formula & symmetry & system & functional & IP [eV] \\
\hline
Fe$_{3}$Al$_{2}$Si$_{3}$O$_{12}$ & Ia$\bar{3}$d & (100) face & ML-r²SCAN+U & 5.21 \\